Estimates, from a fitted model

For each compound: ML-estimated bandgap [electronvolts]; ML-estimated bulk modulus [gigapascals]; ML-estimated formation energy [eV/at.]; ML-estimated melting point [kelvin]; ML-estimated hardness [gigapascals]
Cs2AlCl5: 6.91 11.3 -2.2 700 0.67
lithium gallium indium telluride (LiGa$_{0.64}$In$_{0.36}$Te$_2$): 1.82 29.8 -0.70 930 1.77
strontium barium cerium oxide (Sr$_{0.99}$Ba$_{0.01}$CeO$_3$): 3.92 111 -3.5 2200 6.7
SnCN$_2$: 2.35 45.1 0.21 940 4.05
Ga$_4$GeS$_7$: 3.22 39.5 -0.8 1200 3.70
HoTiO4 [I41/amd]: 3.80 166 -3.5 2100 8.3
lutetium praseodymium vanadium oxide (Lu$_{0.43}$Pr$_{0.57}$VO$_4$): 3.41 122 -3.1 2000 6.2
Rh$_4$InBMo$_2$O$_{15}$: 1.45 169 -1.6 1500 10.5
Fe$_2$MoN$_{10}$O$_{30}$: 2.98 19.2 -0.55 470 1.65
Ge$_{0.45}$TeSb$_{0.55}$: 0.48 39.2 -0.17 770 0.84
SnSi3Se3.6S0.4: 1.49 31.6 -0.42 890 1.74
Sr$_{0.98}$Ba$_{0.02}$H$_2$O$_2$: 6.05 32.3 -2.0 1000 2.46
Mn$_2$VH$_{0.4}$K$_{0.6}$O$_5$ [Pnma, No. 62]: 2.19 81 -2.2 1400 5.1
Cs1.9K0.1SeBr4O2 [Fm-3m]: 2.39 9.7 -1.2 590 0.76
praseodymium aluminum molybdenum oxide (Pr$_2$Al$_2$MoO$_9$): 3.01 116 -3.2 1800 7.6
Al0.9Ga0.1Sb0.15As0.85: 1.81 71 -0.52 1600 5.4
K$_2$SiSe$_3$: 2.75 16.9 -1.2 900 1.02
Rb$_2$C$_2$Hg$_3$O$_8$: 3.38 42.1 -1.3 850 2.16
cerium tin selenide (CeSnSe$_3$): 0.94 48.8 -1.3 1400 2.15
Cu$_{1.91}$Ag$_{0.09}$ZnSnS$_4$: 1.49 70 -0.59 1300 3.07
LiGa0.85In0.15Mo2O8: 3.82 63 -2.1 1200 5.2
SrI$_{1.94}$F$_{0.06}$: 5.53 20.5 -2.0 930 0.499
Rb$_2$TeBr$_4$O$_2$: 2.41 11.1 -1.3 610 0.78
SbRhSe: 0.74 128 -0.63 1600 9.2
calcium manganese oxide (Ca$_{0.9}$Mn$_{0.1}$O): 4.71 120 -3.1 2300 5.7
ScAgSnGeS5: 1.67 44.4 -0.8 1100 2.15
Nd3Re2S8: 0.95 92 -1.6 1800 3.94
Ge(SnO$_2$)$_2$: 2.59 39.0 -1.7 1100 3.69
Bi$_2$Te$_{0.01}$Se$_{2.99}$: 0.30 40.5 -0.29 980 1.29
Li$_{0.9}$Zn$_{0.1}$Ge$_{1.7}$Ga$_{0.3}$N$_3$: 3.65 141 -0.53 1600 12.7
ZnSi$_2$Ag$_2$S$_6$: 3.13 47.7 -0.70 1100 2.77
CaGdO3: 4.52 114 -3.3 2100 5.2